Surrogate-model predictions

estimated r2SCAN+rVV10 gives monoclinic Cu2SiSe3(010)/cubic PbTiO3(110) a work of separation (WoS) of 1.44 J/m^2. estimated r2SCAN+rVV10 gives trigonal Ti3O(10-11)/fcc Cu(111) a work of separation (WoS) of 3.5 J/m^2. estimated r2SCAN+rVV10 gives P63/mmc MnAs(10-10) on P6/mmm YbSi2(11-21) a work of separation (WoS) of 1.77 J/m^2. estimated r2SCAN+rVV10 gives cubic ScSb(100)/hexagonal AlN(10-10) (remark: this method failed a lab check: work of separation) a work of separation (WoS) of 1.46 J/m^2. estimated r2SCAN+rVV10 predicts that monoclinic Y2Si2O7(110)/rhombohedral NaHoS2(0001) has a work of separation (WoS) of 0.71 J/m^2. estimated r2SCAN+rVV10 gives tetragonal MoSi2(001)/tetragonal ZnF2(110) (remark: this method failed a lab check: work of separation) a work of separation (WoS) of 1.57 J/m^2. estimated r2SCAN+rVV10 predicts that Au(001)/anatase-structured TiO2(001) (remark: this method failed a lab check: a work of adhesion's change between two substrates) has an interfacial cleavage energy of 0.81 J/m^2. estimated r2SCAN+rVV10 gives oP10-CrB4(101)/tetragonal Mn3Ga(001) a work of separation (WoS) of 4.13 J/m^2. estimated r2SCAN+rVV10 predicts that monoclinic HfO2(10-1)/trigonal MgAl2C2(10-11) has a work of separation (WoS) of 1.77 J/m^2. estimated r2SCAN+rVV10 predicts that hexagonal LiPd(0001)/cubic Laves phase YNi2(111) has a work of separation (WoS) of 3.2 J/m^2. estimated r2SCAN+rVV10 gives P4/mbm YB4(100) on Fm-3m Rh(111) a work of separation (WoS) of 3.56 J/m^2. estimated r2SCAN+rVV10 predicts that bcc Cr(111)/cubic AlAs(111)A (remark: this method failed a lab check: work of separation) has a work of separation (WoS) of 2.96 J/m^2.